Rough figures, taken from calculations and perturbed at random.

In approximate HSE, the E_bind (neutral pair from neutral constituents, isolated defects minus complex) associated with the (Mg_Zr–H_i) defect complex in m-ZrO2 is about 4.25 eV.
The value we adopt for the approximate r²SCAN bulk-to-interface segregation energy ΔE_seg (GaAs bulk reference) of Sc_Al or Sc_Ga at the Al0.25Ga0.75As/GaAs(001) interface (incorporated dose: 1.56x10^14 at/cm2) is about -0.09 eV.
Our approximate r²SCAN estimate of the E_bind ((V_O–V_Si)^-2 from V_O^+2 + V_Si^-4, isolated defects minus complex) for the (V_O–V_Si) defect complex in zircon-type HfSiO4 (remark: v_O–v_Si can rearrange into a lower defect; v_Si(-4) may not be converged; v_Si can rearrange into a lower defect) is 6.16 eV.
With exchange and correlation described by approximate r²SCAN, the charge-state transition level (−1/0) referenced to the VBM for the (Be_Al–C_N) defect complex in w-AlN is 1.3 eV.
We consider C on B's site next to O on N's site in h-BN (P63/mmc), for which the approximate r²SCAN E_bind ((C_B–O_N)^0 from C_B^0 + O_N^0, isolated defects minus complex) is 1.82 eV.
The entry for P63/mcm Ti5Si3(10-10) on Fm-3m PbS(110) (remark: this method failed a lab check: a barrier's change between two metals on one substrate) records the approximate r²SCAN+rVV10 with HSE06 band edges Schottky barrier Φ_n as -0.48 eV.
